Estimated by a model fitted to DFT

At the ML-HSE06 level, a nearest-neighbor pair of W substituting for Hf and a C_Hf substitution in monoclinic HfO2 shows a E_B (neutral) of 0.55 eV.
According to ML-HSE06, Ni occupying one Zr site paired with Ti at a site normally held by Zr at nearest-neighbour distance in m-ZrO2 has a binding energy (Fermi level at mid-gap) of 0.23 eV.